Output of a DFT surrogate

[ML-r2SCAN+rVV10] P21/m V2O5(001) on P4/mmm NbIr(101): closest atomic contact across the interface = 1.91 Å
[ML-r2SCAN+rVV10] trigonal GaPO4(10-10)/monoclinic Ta2O5(100) stack: closest atomic contact across the interface = 1.90 Å
[ML-r2SCAN+rVV10] body-centered cubic Li(111)/cubic TiN(100) stack, lattice match 2: closest atomic contact across the interface = 1.95 Å
[ML-r2SCAN+rVV10] orthorhombic RuP2(001)/rhombohedral Al2O3(01-12) stack: closest atomic contact across the interface = 1.77 Å
[ML-r2SCAN+rVV10] tetragonal SrTiN2(001)/orthorhombic YAlO3(001) stack: closest atomic contact across the interface = 2.23 Å
[ML-r2SCAN+rVV10] tetragonal BiOI(001)/orthorhombic MoO3(100) stack: closest atomic contact across the interface = 3.39 Å
[ML-r2SCAN+rVV10] hexagonal BN(0001)/cubic CdF2(110) stack: closest atomic contact across the interface = 2.65 Å
[ML-r2SCAN+rVV10] P63/mmc Mg(0001) on Im-3m W(111): closest atomic contact across the interface = 2.73 Å
[ML-r2SCAN+rVV10] orthorhombic BeSiN2(010)/kesterite-type Cu2ZnSnS4(100) stack: closest atomic contact across the interface = 1.87 Å
[ML-r2SCAN+rVV10] P-3m1 BaMg2Sb2(0001) on P3121 Te(10-10), fit 2: closest atomic contact across the interface = 2.82 Å
[ML-r2SCAN+rVV10] P-6m2 MoC(11-20) on Pm-3m NiAl(111), fit 3: closest atomic contact across the interface = 1.87 Å
[ML-r2SCAN+rVV10] rutile-type CoF2(100)/cubic SnTe(100) stack: closest atomic contact across the interface = 2.69 Å
[ML-r2SCAN+rVV10] cubic AgCl(100)/tetragonal TeO2(101) stack: closest atomic contact across the interface = 2.35 Å
[ML-r2SCAN+rVV10] tetragonal Ca4As2O(101)/tetragonal MgF2(101) stack: closest atomic contact across the interface = 2.21 Å
[ML-r2SCAN+rVV10] cubic MgAl2O4(110)/trigonal SrMg2Sb2(0001) stack: closest atomic contact across the interface = 1.93 Å
[ML-r2SCAN+rVV10] I4/mmm SrGa4(112) on P-3m1 BaMg2As2(0001): closest atomic contact across the interface = 2.59 Å